GaYO4H2 (space group R-3m); ML-r2SCAN+rVV10; elastic modulus (E) 129 GPa